Machine-learning estimates for real and hypothetical materials

With ML-r2SCAN+U, we obtain for Ca2TiCo3Pt3O14 [No. 139] a maximum integrated spin magnetization within an atomic sphere of 2.56 Bohr magnetons.

Calculations on Hf3Mn [No. 65] with ML-DFT (r2SCAN) yield a maximum integrated spin magnetization within an atomic sphere of 3.05 Bohr magnetons.

Calculations on BiCrGaO6 [Pna21] with ML-r2SCAN+U yield a maximum integrated spin magnetization within an atomic sphere of 1.53 Bohr magnetons.

With ML-DFT (r2SCAN), we obtain for PrVSi3 [P63/mmc] (remark: 4f moments left out) a maximum integrated spin magnetization within an atomic sphere of 1.36 Bohr magnetons.

With ML-DFT (r2SCAN), we obtain for Mg6Al2Zn8Co3 [P2221] a maximum integrated spin magnetization within an atomic sphere of 1.29 Bohr magnetons.

Calculations on LaFePd5 [P4/mmm] with ML-DFT (r2SCAN) yield a maximum integrated spin magnetization within an atomic sphere of 3.57 Bohr magnetons.

Calculations on CoCl3 (cobaltic chloride) [No. 148] with ML-r2SCAN+U+rVV10 yield a maximum integrated spin magnetization within an atomic sphere of 2.24 Bohr magnetons.

With ML-DFT (r2SCAN), we obtain for Mg4VRh5 [No. 123] a maximum integrated spin magnetization within an atomic sphere of 0.74 Bohr magnetons.

Calculations on Ba4TbMnNi6Ge4P10 [No. 38] with ML-DFT (r2SCAN) (remark: 4f moments left out) yield a maximum integrated spin magnetization within an atomic sphere of 3.12 Bohr magnetons.

With ML-DFT (r2SCAN), we obtain for Cr2LiAsF6 [No. 2] a maximum integrated spin magnetization within an atomic sphere of 2.99 Bohr magnetons.

With ML-r2SCAN+U, we obtain for CuAl2(AsO4)2 [No. 2] a maximum integrated spin magnetization within an atomic sphere of 0.70 Bohr magnetons.

Calculations on V2Ga7RuO15 [No. 12] with ML-DFT (r2SCAN) yield a maximum integrated spin magnetization within an atomic sphere of 1.46 Bohr magnetons.

With ML-r2SCAN+U, we obtain for MgFe4O8 [No. 8] a maximum integrated spin magnetization within an atomic sphere of 3.89 Bohr magnetons.

With ML-DFT (r2SCAN), we obtain for ZrFeZnSi2 [No. 119] a maximum integrated spin magnetization within an atomic sphere of 1.90 Bohr magnetons.

Calculations on CrV4O8 [No. 194] with ML-DFT (r2SCAN) yield a maximum integrated spin magnetization within an atomic sphere of 2.39 Bohr magnetons.

With ML-DFT (r2SCAN), we obtain for Tc5FeCo6 [Cmmm] a maximum integrated spin magnetization within an atomic sphere of 2.93 Bohr magnetons.

Calculations on Ni4Ga3Al [No. 123] with ML-DFT (r2SCAN) yield a maximum integrated spin magnetization within an atomic sphere of 0.31 Bohr magnetons.

Calculations on EuIrPd3 [No. 107] with ML-DFT (r2SCAN) yield a maximum integrated spin magnetization within an atomic sphere of 6.60 Bohr magnetons.

With ML-DFT (r2SCAN), we obtain for Cu5Si5Pd2Pt9 [No. 216] a maximum integrated spin magnetization within an atomic sphere of 0.29 Bohr magnetons.

With ML-r2SCAN+rVV10, we obtain for GaCrSe3 [No. 11] a maximum integrated spin magnetization within an atomic sphere of 2.90 Bohr magnetons.

With ML-DFT (r2SCAN), we obtain for Na2Fe3S4 [No. 44] a maximum integrated spin magnetization within an atomic sphere of 3.15 Bohr magnetons.

Calculations on AgVF6 [No. 2] with ML-DFT (r2SCAN) yield a maximum integrated spin magnetization within an atomic sphere of 0.66 Bohr magnetons.

Calculations on La2Cr3Ga4 [No. 14] with ML-DFT (r2SCAN) yield a maximum integrated spin magnetization within an atomic sphere of 3.38 Bohr magnetons.

With ML-DFT (r2SCAN), we obtain for SrPdCuSi2 [No. 119] a maximum integrated spin magnetization within an atomic sphere of 0.20 Bohr magnetons.